Machine-learning estimates, not calculations

film of AlB2-type YSi2 (11-20) on RbSmSe2 (10-14)
functional: ML-estimated r²SCAN+rVV10
remark: this method failed a lab check: work of separation
work of separation: 0.53 J m-2

film of WTe2 (001) on NiMnSb (100)
functional: ML-estimated r²SCAN+rVV10
work of separation: 1.07 J m-2

P6/mmm LaZn5(11-21) on Pbam Ti9Se2(010)
functional: ML-estimated r²SCAN+rVV10
work of separation: 2.26 J m-2

Fm-3m LaSb(100) on I-42d CuBS2(103)
functional: ML-estimated r²SCAN+rVV10
remark: this method failed a lab check: work of separation
work of separation: 0.97 J m-2